Learned estimates of DFT results (not simulated directly):

According to ML-r2SCAN meta-GGA, intermetallic FeCoZn in I4mm, #107 has a formation energy of -0.05 eV per atom.
At the ML-r2SCAN+rVV10 level, the GaSe (0001) [P6<sub>3</sub>/mmc]/GdAlO<sub>3</sub> (110) [Pnma] interface (remark: this method failed a lab check) shows an interfacial work of separation of 0.34 J m⁻².